Estimates for ideal, clean interfaces

ML-r²SCAN+rVV10 predicts that Rh (001) deposited on LiGaO<sub>2</sub> (010) (remark: this method failed a lab check: a work of adhesion's change between two substrates) has an interfacial work of separation of 1.78 J m⁻².

ML-r²SCAN+rVV10 gives AuI (001) deposited on ScN (100) an interfacial work of separation of 0.4 J m⁻².